# Output of a DFT surrogate for materials that may not exist

We ran ML-r²SCAN with HSE06 band edges on Sr substituting for Ba (Sr_{Ba}) in double perovskite Ba₂ZnMoO₆ (under the most favorable growth conditions for the defect) (remark: further charges may be stable) and found that its formation energy with Fermi level in mid gap is 0.38 eV.

When Mg substituting for Li (Mg_{Li}) in pentalithium aluminate (Li₅AlO₄) (No. 61) (under the most favorable growth conditions for the defect) is calculated with ML-r²SCAN with HSE06 band edges (remark: further charges may be stable), the formation energy with Fermi level in mid gap is -0.46 eV.

We ran ML-r²SCAN+rVV10 with HSE06 band edges on Se on Cd's site in CdGa2Se4 (I4/m) (in the growth that favours it most) (remark: further charges may be stable) and found that its formation energy with Fermi level in mid gap is 1.14 eV.

When interstitial Zn in Rb2ZnGeSe4 (I-42m) (in the growth that favours it most) is calculated with ML-r²SCAN+rVV10 with HSE06 band edges (remark: further charges may be stable), the formation energy with Fermi level in mid gap is 2.05 eV.

When Mg substituting for Zn (Mg_{Zn}) in ordered Cd₀.₂₅Zn₀.₇₅Se (No. 115) (under the most favorable growth conditions for the defect) is calculated with ML-r²SCAN+rVV10 with HSE06 band edges (remark: further charges may be stable), the formation energy with Fermi level in mid gap is 0.03 eV.

We ran ML-r²SCAN with HSE06 band edges on F substituting for O (F_{O}) in K₂CdO₂ (No. 60) (under the most favorable growth conditions for the defect) (remark: further charges may be stable) and found that its formation energy with Fermi level in mid gap is 0.30 eV.

We ran ML-r²SCAN with HSE06 band edges on P on Be's site in CaBe5P4 (P21/c) (in the growth that favours it most) (remark: further charges may be stable) and found that its formation energy with Fermi level in mid gap is 2.26 eV.

We ran ML-r²SCAN with HSE06 band edges on Zr substituting for Si (Zr_{Si}) in HfSi₂N₄ (No. 164) (under the most favorable growth conditions for the defect) (remark: further charges may be stable) and found that its formation energy with Fermi level in mid gap is 1.37 eV.

We ran an ML model of the study of a defect (r²SCAN, against HSE06's band edges) on an Ag interstitial (Agᵢ) in ordered CaSn₀.₅Ge₀.₅Te₂ (No. 166) (remark: further charges may be stable) and found that its defect's formation energy in mid-gap, under the growth that favours it is 1.05 eV.

We ran ML-r²SCAN with HSE06 band edges on F substituting for O (F_{O}) in lanthana (La₂O₃) (No. 206) (under the most favorable growth conditions for the defect) (remark: further charges may be stable) and found that its formation energy with Fermi level in mid gap is -1.53 eV.

We ran ML-r²SCAN+rVV10 with HSE06 band edges on Mg substituting for Na (Mg_{Na}) in K₃Na₂SnAs₃ (No. 64) (under the most favorable growth conditions for the defect) (remark: further charges may be stable) and found that its formation energy with Fermi level in mid gap is 0.26 eV.

When a Na interstitial (Naᵢ) in ordered In₁.₅Ga₀.₅O₃ (No. 148) is calculated with an ML model of the study of a defect (r²SCAN, against HSE06's band edges, with one trapped carrier's self-interaction removed) (remark: further charges may be stable), the defect's formation energy in mid-gap, under the growth that favours it is 0.73 eV.

When Mg substituting for Al (Mg_{Al}) in Al₂Te₂Se (No. 44) is calculated with an ML model of the study of a defect (r²SCAN+rVV10, against HSE06's band edges, with one trapped carrier's self-interaction removed) (remark: further charges may be stable), the defect's formation energy in mid-gap, under the growth that favours it is 0.40 eV.

When Ta vacancy in BaTaNbO6 (P-1) (in the growth that favours it most) is calculated with ML-r²SCAN with HSE06 band edges (remark: further charges may be stable), the formation energy with Fermi level in mid gap is 4.99 eV.

When interstitial H in Pd3Se2S8 (C2) (in the growth that favours it most) is calculated with ML-r²SCAN+rVV10 with HSE06 band edges (remark: further charges may be stable), the formation energy with Fermi level in mid gap is 1.12 eV.

When a H interstitial (Hᵢ) in ordered Sn₀.₂₅Ge₀.₅Si₀.₂₅ (No. 122) is calculated with an ML model of the study of a defect (r²SCAN, against HSE06's band edges) (remark: further charges may be stable), the defect's formation energy in mid-gap, under the growth that favours it is 1.88 eV.

When a S-on-As antisite (S_{As}) in ZnGaAsS (No. 160) (under the most favorable growth conditions for the defect) is calculated with ML-r²SCAN with HSE06 band edges (remark: further charges may be stable), the formation energy with Fermi level in mid gap is 0.47 eV.

We ran ML-r²SCAN with HSE06 band edges on a missing Hf atom (v_{Hf}) in ordered RaHf₀.₅Ti₀.₅O₃ (No. 9) (under the most favorable growth conditions for the defect) (remark: further charges may be stable) and found that its formation energy with Fermi level in mid gap is 1.60 eV.

When a Na interstitial (Naᵢ) in ordered Ga₀.₅Al₁.₅O₃ (No. 148) is calculated with an ML model of the study of a defect (r²SCAN, against HSE06's band edges, with one trapped carrier's self-interaction removed) (remark: further charges may be stable), the defect's formation energy in mid-gap, under the growth that favours it is 3.99 eV.

When Ru substituting for Al (Ru_{Al}) in aluminium selenide (Al₂Se₃) (No. 9) (under the most favorable growth conditions for the defect) is calculated with ML-r²SCAN with HSE06 band edges (remark: further charges may be stable), the formation energy with Fermi level in mid gap is 1.69 eV.

We ran ML-r²SCAN+rVV10 with HSE06 band edges on interstitial Ba in Ba2CdSe3 (Cc) (in the growth that favours it most) (remark: further charges may be stable) and found that its formation energy with Fermi level in mid gap is 2.27 eV.

We ran ML-r²SCAN with HSE06 band edges on a missing Se atom (v_{Se}) in Ag₈SiSe₆ (No. 4) (under the most favorable growth conditions for the defect) (remark: further charges may be stable) and found that its formation energy with Fermi level in mid gap is 0.97 eV.

We ran ML-r²SCAN with HSE06 band edges on Fe substituting for Zn (Fe_{Zn}) in columbite-type zinc metavanadate (under the most favorable growth conditions for the defect) (remark: further charges may be stable) and found that its formation energy with Fermi level in mid gap is -0.42 eV.

We ran ML-r²SCAN+rVV10 with HSE06 band edges on N substituting for Se (N_{Se}) in bismuth diselenide (BiSe₂) (No. 12) (under the most favorable growth conditions for the defect) (remark: further charges may be stable) and found that its formation energy with Fermi level in mid gap is 3.61 eV.